Estimated by a model fitted to DFT

2H-WSe2, F_Se-Zn_W pair by ML-HSE06 → pair binding energy (energy cost of separating the pair) for neutral pair from neutral constituents 2 eV
MgO (Fm-3m), Li on Mg's site next to Y on Mg's site by ML-predicted HSE06 → pair binding energy (energy cost of separating the pair) for neutral pair from neutral constituents 6.63 eV
o-HfO2 (Pca2_1, no. 29), C_Hf-Ta_Hf pair by ML-estimated HSE06 → pair binding energy (energy cost of separating the pair) for Fermi energy at mid-gap 0.65 eV
beta-Si3N4 (P63/m), Sr on Si's site next to Ta on Si's site by ML-HSE06 → pair binding energy (energy cost of separating the pair) for neutral pair from neutral constituents 3.44 eV
α-Ge, Ga_Ge-Te_Ge pair by ML-HSE06 → pair binding energy (energy cost of separating the pair) for Fermi energy at mid-gap 0.83 eV
InGaZnO4 (P2/m), Y on In's site next to interstitial Mn, an ordered alloy by ML-predicted HSE06 → pair binding energy (energy cost of separating the pair) for (Y_In-Mn_i)⁰ formed from Y_In⁰ + Mn_i⁰ 0.15 eV
monoclinic ZrO2, Nb_Zr-Cu_i pair by estimated HSE06 → pair binding energy (energy cost of separating the pair) for (Nb_Zr-Cu_i)⁰ formed from Nb_Zr⁻ + Cu_i⁺ 0.65 eV
sphalerite-type CdTe, F_Te-La_Cd pair by ML-HSE06 → pair binding energy (energy cost of separating the pair) for (F_Te-La_Cd)⁰ formed from F_Te⁻ + La_Cd⁺ 1 eV
rhombohedral LaAlO3 (R-3c), Hf on Al's site next to Y on La's site by estimated HSE06 → pair binding energy (energy cost of separating the pair) for (Hf_Al-Y_La)⁺ formed from Hf_Al⁺ + Y_La⁰ 0.1 eV
wurtzite GaN, Hf_Ga-O_N pair by ML-estimated HSE06 → pair binding energy (energy cost of separating the pair) for neutral pair from neutral constituents -0.25 eV
h-BN (P6_3/mmc, no. 194), Cl_N-Na_B pair by ML-estimated HSE06 → pair binding energy (energy cost of separating the pair) for (Cl_N-Na_B)⁺ formed from Cl_N²⁺ + Na_B⁻ 4.34 eV
bixbyite In2O3 (Ia-3, no. 206), Mo_In-Te_O pair by ML-estimated HSE06 → pair binding energy (energy cost of separating the pair) for neutral pair from neutral constituents 0.51 eV
rutile GeO2, Cd_Ge-N_O pair by ML-HSE06 → pair binding energy (energy cost of separating the pair) for (Cd_Ge-N_O)³⁺ formed from Cd_Ge⁰ + N_O³⁺ 3.45 eV
β-Ga2O3, K_Ga-Li_i pair by surrogate HSE06 → pair binding energy (energy cost of separating the pair) for Fermi energy at mid-gap 1.23 eV
alpha-Al2O3 (R-3c), C on Al's site next to Te on O's site by ML-HSE06 → pair binding energy (energy cost of separating the pair) for (C_Al-Te_O)³⁺ formed from C_Al⁺ + Te_O²⁺ 1.81 eV
HfZrO4 (Pc), Ca on Zr's site next to interstitial Cr, an ordered alloy by surrogate HSE06 → pair binding energy (energy cost of separating the pair) for (Ca_Zr-Cr_i)⁰ formed from Ca_Zr²⁻ + Cr_i²⁺ 1.11 eV
3C-SiC, Sc_Si-V_Si pair by ML-predicted HSE06 → pair binding energy (energy cost of separating the pair) for (Sc_Si-V_Si)²⁻ formed from Sc_Si⁻ + V_Si⁻ -0.28 eV
2H-WS2 (P63/mmc), Ag on W's site next to I on S's site by surrogate HSE06 → pair binding energy (energy cost of separating the pair) for Fermi energy at the valence band edge 0.43 eV
sinoite (Si2N2O), C_O-Sb_Si pair by estimated HSE06 → pair binding energy (energy cost of separating the pair) for (C_O-Sb_Si)²⁺ formed from C_O⁺ + Sb_Si⁺ 0.02 eV
ZB GaAs, Al_Ga-In_Ga pair by surrogate HSE06 → pair binding energy (energy cost of separating the pair) for neutral pair from neutral constituents -0.01 eV
cubic BAs (F-43m, no. 216), Cr_i-Fe_i pair by estimated HSE06 → pair binding energy (energy cost of separating the pair) for neutral pair from neutral constituents 0.71 eV
Si-I, Ag_Si-C_i pair by ML-predicted HSE06 → pair binding energy (energy cost of separating the pair) for (Ag_Si-C_i)⁰ formed from Ag_Si⁰ + C_i⁰ 1.44 eV
w-AlN, La_Al-Sn_Al pair by ML-predicted HSE06 → pair binding energy (energy cost of separating the pair) for (La_Al-Sn_Al)⁻ formed from La_Al⁰ + Sn_Al⁻ 0.35 eV
quartz (SiO2) (P3_221, no. 154), As_O-Y_Si pair by ML-predicted HSE06 → pair binding energy (energy cost of separating the pair) for Fermi energy at mid-gap 1.49 eV